Machine-learning estimates, not calculations

## ZnGaInO4 (P2/m), Ca-Na pair (Ca_Ga–Na_In), alloy in an ordered configuration
ML-estimated DFT-HSE06 results
binding energy (positive if they attract) (Ca_Ga(-1) + Na_In(-1) → Ca_Ga–Na_In(-2)): -0.05 eV

## beta-Si3N4, Ba-C pair (Ba_Si–C_N)
estimated DFT-HSE06 results
binding energy (positive if they attract) (Ba_Si(-1) + C_N(-1) → Ba_Si–C_N(-2)): 0.02 eV

## GaAs, Ta-Ti pair (Ta_Ga–Ti_Ga)
estimated DFT-HSE06 results
binding energy (positive if they attract) (between neutral defects): 0.2 eV

## 3C-SiC, N-S pair (N_Si–S_Si)
estimated DFT-HSE06 results
binding energy (positive if they attract) (N_Si(0) + S_Si(0) → N_Si–S_Si(0)): 1.21 eV

## diamond cubic Si (Fd-3m), interstitial F next to interstitial Na
estimated DFT-HSE06 results
binding energy (positive if they attract) (F_i(-1) + Na_i(+1) → F_i–Na_i(0)): 0.82 eV

## rutile (TiO2), Mn-Co pair (Mn_Ti–Co_i)
estimated DFT-HSE06 results
binding energy (positive if they attract) (Mn_Ti(+2) + Co_i(+3) → Mn_Ti–Co_i(+5)): -0.15 eV

## monoclinic ZrO2, Cl-In pair (Cl_O–In_Zr)
ML-predicted DFT-HSE06 results
binding energy (positive if they attract) (Fermi level at the conduction band's bottom): 0.9 eV

## AlN, Na-O pair (Na_Al–O_N)
estimated DFT-HSE06 results
binding energy (positive if they attract) (Na_Al(-1) + O_N(+1) → Na_Al–O_N(0)): 1.73 eV

## InP, O-Y pair (O_P–Y_In)
estimated DFT-HSE06 results
binding energy (positive if they attract) (O_P(0) + Y_In(0) → O_P–Y_In(0)): 0.63 eV

## HfO2 (Pca2_1), Hf-Re pair (Hf_O–Re_Hf)
surrogate DFT-HSE06 results
binding energy (positive if they attract) (Hf_O(+1) + Re_Hf(+1) → Hf_O–Re_Hf(+2)): 1.98 eV

## ordered Hf0.5Zr0.5O2 (Pc), Be-vacancy pair (Be_Zr–V_O), alloy in an ordered configuration
ML-predicted DFT-HSE06 results
binding energy (positive if they attract) (Be_Zr(-2) + v_O(+2) → Be_Zr–v_O(0)): 2 eV

## low quartz (SiO2), Be-K pair (Be_Si–K_i)
ML-predicted DFT-HSE06 results
binding energy (positive if they attract) (Be_Si(0) + K_i(+1) → Be_Si–K_i(+1)): 1.2 eV

## ZnO, Be-Mg pair (Be_Zn–Mg_Zn)
ML-DFT-HSE06 results
binding energy (positive if they attract) (between neutral defects): -0.01 eV

## α-Al2O3, Fe-Li pair (Fe_Al–Li_Al)
ML-predicted DFT-HSE06 results
binding energy (positive if they attract) (Fe_Al(0) + Li_Al(0) → Fe_Al–Li_Al(0)): 1.25 eV

## GaN, Hf-In pair (Hf_Ga–In_Ga)
ML-DFT-HSE06 results
binding energy (positive if they attract) (Hf_Ga(+1) + In_Ga(0) → Hf_Ga–In_Ga(+1)): 0.02 eV

## diamond-cubic Ge (Fd-3m), N on Ge's site next to P on Ge's site
ML-estimated DFT-HSE06 results
binding energy (positive if they attract) (N_Ge(-1) + P_Ge(+1) → N_Ge–P_Ge(0)): 1.1 eV

## h-BN (P63/mmc), B on N's site next to Ta on B's site
ML-DFT-HSE06 results
binding energy (positive if they attract) (B_N(-1) + Ta_B(0) → B_N–Ta_B(-1)): 2.85 eV

## β-Ga2O3 (C2/m), B on Ga's site next to N on O's site
surrogate DFT-HSE06 results
binding energy (positive if they attract) (B_Ga(+1) + N_O(+4) → B_Ga–N_O(+5)): 1.51 eV

## cubic diamond (C), Co-Si pair (Co_C–Si_C)
surrogate DFT-HSE06 results
binding energy (positive if they attract) (Co_C(+2) + Si_C(0) → Co_C–Si_C(+2)): -0.29 eV

## molybdenite (MoS2) (P6_3/mmc), In-Re pair (In_Mo–Re_Mo)
surrogate DFT-HSE06 results
binding energy (positive if they attract) (In_Mo(-2) + Re_Mo(+1) → In_Mo–Re_Mo(-1)): 0.86 eV

## zinc-blende CdTe (F-43m), Cl on Te's site next to La on Cd's site
surrogate DFT-HSE06 results
binding energy (positive if they attract) (Cl_Te(+1) + La_Cd(+1) + 2 e⁻ → Cl_Te–La_Cd(0)): 0.29 eV

## tetragonal SrTiO3 (I4/mcm), Ga on Sr's site next to interstitial Fe
ML-DFT-HSE06 results
binding energy (positive if they attract) (Fermi level at the conduction band's bottom): 0.56 eV

## alpha-quartz GeO2 (P3121), Al on Ge's site next to Fe on Ge's site
ML-estimated DFT-HSE06 results
binding energy (positive if they attract) (between neutral defects): 0.86 eV

## CuAu-type In0.5Ga0.5As, Te-Zn pair (Te_As–Zn_Ga), alloy in an ordered configuration
ML-DFT-HSE06 results
binding energy (positive if they attract) (Fermi level at the valence band's top): 0.44 eV